README: all listed values are machine-learned estimates of what the stated method would give and should not be cited as calculations or measurements. Some random noise has been added.

Using ML-HSE06, we find that the neutral-state binding energy for the nearest-neighbour configuration of one F atom in place of a host Si atom and the Sc-on-Si substitution in Si (Fd-3m) is about 3.42 eV.
If ML-HSE06 is used for a single Te atom replacing Si next to the F_i defect in silicon, the resulting pair stabilization energy (energy saved by combining two neutral defects into a neutral complex) is 1.2 eV.
According to ML-r2SCAN, the best-site segregation energy for an interstitial Hf atom at an interface site in the amorphous La0.6Al0.4O1.5/Ge(001) stack (remark: an idealized interface; a learned potential made the glass) equals -6.53 eV.
System: a single Fe interstitial at the amorphous Ta0.8B0.2O2.3/Si3Ge(001) interface (remark: an idealized interface; a learned potential made the glass); functional: ML-r2SCAN; segregation energy (negative when the best interface site is more stable than a site inside the semiconductor): 0.2 eV.
For the pair dissociation energy (energy needed to split the neutral pair into isolated neutral defects) for a complex of the N_Ge substitutional defect and the Na-on-Si substitution at nearest-neighbour separation in SiGe, the ML-HSE06 value is about 3.3 eV.
The short answer is that the ML-HSE06 incremental binding energy (separate cluster and interstitial minus the combined complex, all neutral) for a single N interstitial held at the vacancy-centred NV cluster in silicon is 4.4 eV.
The ML-HSE06 neutral-pair binding energy for the product of an interstitial B atom falling into a vacancy left by a missing Ca atom in fluorite CaF2 is about 12.1 eV.
For an overlayer of NiAl(110) on NiSi2(110) (fluorite structure) with a sheet density of 9.8e14 Al atoms per cm² at the buried interface (remark: this method has passed no lab check, and failed one on pairs that react), ML-r2SCAN+rVV10 gives the work of separation (relaxed, with the impurity staying on whichever surface gives the lower energy) as 2.6 J/m2.
Modelling an extra Co atom between lattice sites trapped at the V_Sc defect in bixbyite Sc2O3 with ML-HSE06, one finds that the pair binding energy (neutral charge states, negative if unbound) is 8.9 eV.
The ML-HSE06 prediction for the defect-pair binding energy of the nearest-neighbour configuration of Ru at a site normally held by Ge and the Be_Si substitutional defect in SiGe, ordered as zinc blende (the real alloy is random) (remark: all defects neutral) is 0.4 eV.
The ML-HSE06 number for the defect binding energy (pair and separate parts all uncharged, positive means bound) of Ge containing the Ag_i defect and an interstitial N atom as nearest neighbours is about 1.4 eV.
Property: defect binding energy (pair and separate parts all uncharged, positive means bound); system: W on the Hf sublattice adjacent to a single As atom replacing Hf in Hf0.5Zr0.5O2 in hafnia's polar orthorhombic form, with Hf and Zr in alternate (001) planes; ML-HSE06 value: about 4.93 eV.
The trapping energy (energy released when the neutral cluster binds one more neutral interstitial) obtained with ML-HSE06 for the Cu_i defect held at a monovacancy with three N substituted in its first shell in Ge is about 2.60 eV.
ML-r2SCAN | Nb(110) on delafossite-type PtCoO2(01-12) with S at 6.5 atoms per nm² where the two meet (remark: not checked against measurements) | interfacial work of separation (both surfaces relaxed, impurity retained by the one that binds it more strongly) | 0.4 J/m²
This section concerns the complex formed when the Ni interstitial joins a cluster of two Mg substituted next to a vacancy in Ge (remark: all defects neutral), whose binding energy of the added interstitial in ML-HSE06 is 1.3 eV.
Using ML-HSE06, we find that the defect-pair binding energy for a single Na atom replacing Cd and the Si-on-Te substitution on neighbouring sites in zinc-blende CdTe (remark: all defects neutral) is about 0.0 eV.
We report the ML-r2SCAN relaxed interfacial work of separation for Fe(110) in contact with delafossite-type PdCoO2(01-12) across an interface containing P at 0.20 monolayer coverage (remark: not checked against measurements) as 2.1 J/m2.
